crystal	space group	case	theory	remark	transition level ε(+/0) measured from the VBM [eV]
orthorhombic GaCu₂AsSe₄	Pnma	Te substitutional on As (TeAs)	ML-r2SCAN+rVV10 with HSE06 band edges	further charges may be stable	0.5
monoclinic Ag₂CdSiTeSe₃	Cm	Au substitutional on Se (AuSe)	ML-HSE	further charges may be stable	0.4
triclinic Ga₇As₃O₁₈	P-1	As-on-Ga antisite defect (AsGa)	ML-HSE	further charges may be stable	2.6
InGa7N8	Cm	N on In's site	ML-HSE	further charges may be stable	1.9
Sr4Sn2PbO10	P-1	F on O's site	ML-r2SCAN with HSE06 band edges	further charges may be stable	2.7
trigonal BaBiSbO₆	P-31c	La substitutional on Ba (LaBa)	ML-DD-RSH-CAM	further charges may be stable	4.4
rhombohedral ordered Cd₀.₅Zn₀.₅O	R-3m	Ru substitutional on Zn (RuZn)	ML-r2SCAN with HSE06 band edges	further charges may be stable	1.8
orthorhombic SrAcFe₃O₇	Cmm2	O vacancy (VO)	ML-DD-RSH-CAM	further charges may be stable	3.6
orthorhombic Cu₂CdSiTe₂S₂	Fmm2	F substitutional on S (FS)	ML-r2SCAN with HSE06 band edges	further charges may be stable	1.2
orthorhombic AuAlTe₂	Ibam	Al vacancy (VAl)	ML-r2SCAN+rVV10 with HSE06 band edges	further charges may be stable	0.2
cubic ScNiSb	F-43m	Te substitutional on Sb (TeSb)	ML-HSE	further charges may be stable	0.3
monoclinic calcium gallate	-	Ir substitutional on Ga (IrGa)	ML-DD-RSH-CAM	further charges may be stable	4.3